Machine-learning estimates, not calculations

estimated r2SCAN+rVV10 gives monoclinic TaTe₂(201̄) grown on tetragonal CuAu(101) a work per unit area to separate the interface into two free surfaces of 1 J/m².
estimated r2SCAN+rVV10 predicts that cubic V₃Si(111) grown on antifluorite Na₂Te(111) (remark: this method failed a lab check: work of separation) has a work per unit area to separate the interface into two free surfaces of 0.85 J/m².
estimated r2SCAN+rVV10 predicts that hexagonal Ho(101̄1) grown on orthorhombic BaBr₂(001) (remark: this method failed a lab check: work of separation) has a work per unit area to separate the interface into two free surfaces of 0.75 J/m².
estimated r2SCAN+rVV10 gives Pm-3m FeCo(110) on I4/mcm Ta2B(211) a work per unit area to separate the interface into two free surfaces of 5.21 J/m².